Machine-learning estimates, not calculations

estimated HSE06 hybrid DFT predicts that a Ni_{B}-Mn_{i} pair in h-boron nitride [P63/mmc, no. 194] (remark: shallow levels aren't counted) has a (+1/0) thermodynamic transition level above the valence band edge of 2.38 eV.
ML-estimated HSE06 hybrid DFT gives a Hf_{Al}-Cr_{i} pair in B3 aluminium arsenide an E_b (> 0 is attractive) for neutral pair from neutral constituents of 0.57 eV.
ML-HSE06 hybrid DFT predicts that Ti on Si's site next to interstitial vanadium (V, which isn't a vacancy) in 4H-SiC [P63mc] has an E_b (> 0 is attractive) for (Ti_{Si}–vanadium_{i}) (q = 0) from Ti_{Si} (q = 0) + vanadium_{i} (q = 0) of 1.07 eV.
surrogate HSE06 hybrid DFT gives a Lu_{Al}-N_{i} pair in 2H-aluminium nitride an E_b (> 0 is attractive) for Fermi level at the valence band maximum of 0.14 eV.
ML-predicted HSE06 hybrid DFT gives a Ti_{Ga}-Y_{Ga} pair in beta-gallia an E_b (> 0 is attractive) for (Ti_{Ga}–Y_{Ga}) (q = 0) from Ti_{Ga} (q = 0) + Y_{Ga} (q = 0) of 0.04 eV.
ML-estimated HSE06 hybrid DFT predicts that an Al_{Hf}-Be_{i} pair in monoclinic hafnium dioxide [P21/c, no. 14] (remark: shallow levels aren't counted) has a (+1/-1) thermodynamic transition level above the valence band edge of 4.72 eV.
ML-r2SCAN meta-GGA gives rhenium hopping between interstitial positions in zinc-blende gallium monophosphide (+3 charge state) a migration barrier of 1.6 eV.
ML-predicted r2SCAN meta-GGA predicts that diffusion of the Ga_{Rh}-V_{Rh} complex in fcc metallic rhodium has a migration barrier of 1.73 eV.
ML-estimated HSE06 hybrid DFT predicts that Ti on La's site next to interstitial C in rhombohedral LaAlO3 [R-3c] has an E_b (> 0 is attractive) for Fermi level at the valence band maximum of 0.84 eV.
ML-estimated r2SCAN meta-GGA predicts that titanium hopping between interstitial positions in zinc-blende ZnSe (+1 charge state) has a migration barrier of 1.32 eV.
ML-estimated HSE06 hybrid DFT predicts that a Na_{Sn}-P_{O} pair in tetragonal tin(II) oxide (remark: shallow levels aren't counted) has a (-1/-2) thermodynamic transition level above the valence band edge of 0.56 eV.
ML-predicted HSE06 hybrid DFT gives a Ge_{Zr}-Be_{i} pair in m-zirconium oxide an E_b (> 0 is attractive) for Fermi level in the middle of the gap of 0.66 eV.
estimated HSE06 hybrid DFT gives Ag on Mo's site next to interstitial vanadium (V, which isn't a vacancy) in 2H-MoS2 [P63/mmc] an E_b (> 0 is attractive) for neutral pair from neutral constituents of 2.87 eV.
ML-predicted HSE06 hybrid DFT gives a S_{Si}-Cr_{i} pair in diamond cubic elemental silicon an E_b (> 0 is attractive) for (S_{Si}–Cr_{i}) (q = 0) from S_{Si} (q = 0) + Cr_{i} (q = 0) of 1.4 eV.
ML-predicted HSE06 hybrid DFT gives a F_{O}-Cu_{i} pair in bixbyite indium sesquioxide [Ia-3, no. 206] (remark: shallow levels aren't counted) a (+3/+2) thermodynamic transition level above the valence band edge of 1.03 eV.
surrogate HSE06 hybrid DFT predicts that a F_{S}-C_{i} pair in sphalerite (zinc(II) sulfide) (remark: shallow levels aren't counted) has a (+1/0) thermodynamic transition level above the valence band edge of 1.7 eV.